A fitted model's guesses for possibly hypothetical materials

## SrTi2O2(PO4)2 (P21/c), Li on Sr's site
ML-hybrid DFT (HSE06) results
remark: further charges may be stable
acceptor ionization energy (0/1-): 1.01 eV

## YAl<sub>2</sub>Sn<sub>2</sub> (Cmcm)
ML-r2SCAN, quasi-harmonic to first order results
mean linear thermal expansion coefficient at 300 K from r2SCAN: 15.8 ppm/K

## Rb2B2S7 (C2/c), (101) surface
ML-r2SCAN+rVV10 results
IP: 4.90 eV

## Cr<sub>3</sub>Ga/InGaAs<sub>2</sub>(001) stack
ML-r2SCAN with HSE06 band edges results
remark: this method failed a lab check
electron Schottky barrier: -0.04 eV